Rough figures, taken from calculations and perturbed at random

m-HfO2, one Al atom in place of a host Hf atom with the Lu-on-Hf substitution as its nearest neighbour; approximate HSE06 (remark: the host may rearrange around Al_Hf–Lu_Hf(0)); binding energy, neutral complex from neutral partners: 1.05 eV
zinc-blende GaAs, As_Ga substitutional defect with the B-on-Ga substitution as its nearest neighbour; approximate HSE06; pair binding energy (As_Ga(0) + B_Ga(0) → As_Ga–B_Ga(0)): 0.03 eV
HfZrO4 [Pc], Sr on Hf's site next to Ta on Hf's site, an ordered alloy; approximate HSE06 (remark: the host may rearrange around Sr_Hf–Ta_Hf(+2); the host may rearrange around Sr_Hf(+2)); binding energy (positive if they attract) (Fermi level at the host's own trapped hole's level): -0.36 eV
α-Al2O3, single Al vacancy as a nearest neighbour of Zn at a site normally held by Al; approximate HSE06 (remark: Zn_Al–v_Al(+2) can rearrange into a lower defect; Zn_Al–v_Al can rearrange into a lower defect; v_Al(+2) can rearrange into a lower defect; the host may rearrange around v_Al(+2); v_Al can rearrange into a lower defect); binding energy of the complex formed via Zn_Al(0) + v_Al(+2) → Zn_Al–v_Al(+2): -0.12 eV